Estimates for ideal, clean interfaces

Cu2S (100) [P4_32_12] covered by PtSn (10-10) [P6_3/mmc] / surrogate r²SCAN+rVV10 (remark: this method failed a lab check: work of separation) / interface separation energy 1.06 J/m²
CaZn2P2 (0001) [P-3m1] covered by Pt (111) [Fm-3m] / surrogate r²SCAN+rVV10 (remark: this method failed a lab check: work of separation) / interface separation energy 2.15 J/m²
Sr2Ru3O10 (10-1) [C2/m] covered by WC (10-10) [P-6m2] / surrogate r²SCAN+rVV10 / interface separation energy 2.49 J/m²
ZrTe5 (010) [Cmcm] covered by LiPd (10-11) [P-6m2] / surrogate r²SCAN+rVV10 / interface separation energy 1.42 J/m²
Sr (001) bonded to polar orthorhombic hafnia-structured ZrO2 (210) / surrogate r²SCAN+rVV10 (remark: this method failed a lab check: a work of adhesion's change between two substrates) / work of interfacial separation per unit area 1.33 J/m²
Pm-3m ErMg(111) on Fm-3m Co(110) / surrogate r²SCAN+rVV10 / interface separation energy 3.35 J/m²
Sr3SiO (010) [Pnma] covered by HfN (100) [Fm-3m] / surrogate r²SCAN+rVV10 (remark: this method failed a lab check: work of separation) / interface separation energy 1.24 J/m²
PdTe (10-11) [P6_3/mmc] covered by NiSi (001) [Pnma] / surrogate r²SCAN+rVV10 / interface separation energy 2.06 J/m²